Rough figures, taken from calculations and perturbed at random

## monoclinic HfO2, single O vacancy paired with a single N atom replacing O at nearest-neighbour distance
approximate HSE06 results
remark: at or just beyond a band edge in HSE06
energy of the -2/-3 transition above the valence band top: 5.54 eV